crystal & theory & remark & valence offset (film less substrate) [eV] \\
\hline
Fm$\bar{3}$m sodium fluoride (100)/P4$_{2}$/mnm titanium dioxide (110) junction, fit 2 & ML-r2SCAN+rVV10 with HSE06 band edges & - & -1.9 \\
P4/nmm lanthanum fluorosulfide (001)/P6$_{3}$mc aluminum nitride (10$\bar{1}$0) junction, fit 2 & ML-r2SCAN+rVV10 with HSE06 band edges & - & 0.1 \\
P4$_{2}$/mnm magnesium fluoride (100)/I4mm BST50 (110) [perovskite (100)] junction & ML-r2SCAN+rVV10 with HSE06 band edges & - & -3.3 \\
I4$_{1}$/amd zirconium silicate (100)/R$\bar{3}$m magnesium gallium selenide (0001) junction & ML-r2SCAN+rVV10 with HSE06 band edges & - & -3.5 \\
Pna21 CdP2(100) on P63/mmc MoSe2(0001) & ML-r2SCAN+rVV10 with HSE06 band edges & - & 0.4 \\
P4/nmm PrOBr(001) on Fd-3m Ge(100), fit 3 & ML-r2SCAN+rVV10 with HSE06 band edges & 4f levels left out & -3.2 \\
Fm$\bar{3}$m calcium fluoride (111)/R$\bar{3}$m RbDyS$_{2}$ (11$\bar{2}$0) junction & ML-r2SCAN+rVV10 with HSE06 band edges & 4f levels left out & -4.6 \\
I$\bar{4}$2d zinc germanium phosphide (110)/P$\bar{3}$m1 calcium iodide (0001) junction & ML-r2SCAN+rVV10 with HSE06 band edges & - & 1.3 \\
R$\bar{3}$m RbNdSe$_{2}$ (10$\bar{1}$4)/Pa$\bar{3}$ SrN$_{2}$O$_{6}$ (110) junction & ML-r2SCAN+rVV10 with HSE06 band edges & 4f levels left out & 4.1 \\
R-3c InBO3(10-14) on Pca21 ZrO2(110), fit 2 & ML-r2SCAN+rVV10 with HSE06 band edges & - & -0.3 \\
Fm-3m SrS(100) on R-3m KYS2(10-14) & ML-r2SCAN+rVV10 with HSE06 band edges & - & 0.0 \\
Fm$\bar{3}$m sodium bromide (100)/Pnma strontium hydride (001) junction & ML-r2SCAN+rVV10 with HSE06 band edges & - & -1.2 \\